Machine-learning estimates, not calculations

orthorhombic perovskite YScO₃ (001) grown on orthorhombic InS (100); ML-estimated r2SCAN+rVV10; work of separation: 1.12 J/m²
scheelite-type BaWO₄ (101)/In (101) interface; ML-estimated r2SCAN+rVV10 (remark: this method failed a lab check: a work of adhesion's change between two substrates); work of separation: 0.39 J/m²
monoclinic Ti₈Se₃ (001) grown on hexagonal Zn (0001); ML-estimated r2SCAN+rVV10; work of separation: 2.08 J/m²
Pm-3m SrZrO3(110) on I-42d CuGaTe2(110); ML-estimated r2SCAN+rVV10; work of separation: 1.15 J/m²
trigonal IrGe₄ (0001) grown on tetragonal MoSi₂ (001); ML-estimated r2SCAN+rVV10; work of separation: 2.56 J/m²
Fm-3m Rh2P(110) on I4/mmm TiAl3(112); ML-estimated r2SCAN+rVV10; work of separation: 3.53 J/m²
rock salt-type CaO (110)/Ag (001) interface; ML-estimated r2SCAN+rVV10 (remark: this method failed a lab check: a work of adhesion's change between two substrates); work of separation: 1.21 J/m²
tetragonal Ba₃TiS₅ (001) grown on orthorhombic Sr₂In₂O₅ (100); ML-estimated r2SCAN+rVV10; work of separation: 1.96 J/m²
hexagonal Pt₂B (101̄0) grown on cubic Ti₂C (111); ML-estimated r2SCAN+rVV10; work of separation: 5.62 J/m²
Fm-3m Cs2TeBr6(111) on Fm-3m CaF2(111); ML-estimated r2SCAN+rVV10; work of separation: 0.25 J/m²
Pm-3m YbHg(110) on I41/amd Mo2N(101); ML-estimated r2SCAN+rVV10; work of separation: 2.71 J/m²
P63/mmc MoSe2(0001) on P-3m1 Ba3MgNb2O9(01-11); ML-estimated r2SCAN+rVV10; work of separation: 0.5 J/m²
V(110) on CeO2(111) (fluorite structure); ML-estimated r2SCAN+rVV10 (remark: this method failed a lab check: a work of adhesion's change between two substrates); work of separation: 3.47 J/m²
tetragonal MnPd (101) grown on AlB2-type ThNi₂ (101̄1); ML-estimated r2SCAN+rVV10; work of separation: 3.42 J/m²
γ-Ni (110) grown on orthorhombic BiInO₃ (100); ML-estimated r2SCAN+rVV10 (remark: this method failed a lab check: work of separation); work of separation: 1.87 J/m²
rutile-type IrO₂ (101) grown on orthorhombic Na₂PtO₂ (001); ML-estimated r2SCAN+rVV10 (remark: this method failed a lab check: work of separation); work of separation: 1.22 J/m²
fluorite-type SrF₂ (110)/Mg (0001) interface; ML-estimated r2SCAN+rVV10 (remark: this method failed a lab check: a work of adhesion's change between two substrates); work of separation: 0.41 J/m²
β-Ta₂N (112̄1̄) grown on orthorhombic PtSi (011); ML-estimated r2SCAN+rVV10; work of separation: 3.35 J/m²
P63/mmc Zr2InN(0001) on Fm-3m PtIn2(111); ML-estimated r2SCAN+rVV10; work of separation: 2.93 J/m²
Fm-3m Au(111) on P42/mnm CoGa3(111); ML-estimated r2SCAN+rVV10; work of separation: 2.31 J/m²
hexagonal Be (101̄0) grown on cubic ScAl₃ (111); ML-estimated r2SCAN+rVV10; work of separation: 2.58 J/m²
rhombohedral Ti₂O₃ (011̄2) grown on cubic LaRh₂ (110); ML-estimated r2SCAN+rVV10; work of separation: 2.21 J/m²
hexagonal Nb₂AlC (0001) grown on orthorhombic CaCl₂ (100); ML-estimated r2SCAN+rVV10 (remark: this method failed a lab check: work of separation); work of separation: 0.79 J/m²
hexagonal Zn (101̄0) grown on orthorhombic ZrPtGe (101); ML-estimated r2SCAN+rVV10; work of separation: 2.34 J/m²
tetragonal NbP (001) grown on orthorhombic AuSn₄ (110); ML-estimated r2SCAN+rVV10; work of separation: 3.01 J/m²
cubic TmAu (111) grown on foordite SnNb₂O₆ (001); ML-estimated r2SCAN+rVV10 (remark: this method failed a lab check: work of separation); work of separation: 2.48 J/m²
F-43m GaAs(110) on Immm CsS(011); ML-estimated r2SCAN+rVV10; work of separation: 0.35 J/m²
hexagonal BaAg₅ (112̄1) grown on orthorhombic Nb₃B₄ (001); ML-estimated r2SCAN+rVV10; work of separation: 2.47 J/m²
trigonal Sc₂C (0001) grown on orthorhombic BiInO₃ (100); ML-estimated r2SCAN+rVV10 (remark: this method failed a lab check: work of separation); work of separation: 4.41 J/m²
fcc Cu (111) grown on cubic Li₂S (111); ML-estimated r2SCAN+rVV10 (remark: this method failed a lab check: work of separation); work of separation: 0.75 J/m²
bcc Cs (111) grown on rhombohedral Bi₂Te₂Se (0001); ML-estimated r2SCAN+rVV10 (remark: this method failed a lab check: work of separation); work of separation: 0.6 J/m²
Fm-3m LaMg3(111) on I4/mmm Y2BiO2(001); ML-estimated r2SCAN+rVV10; work of separation: 2.32 J/m²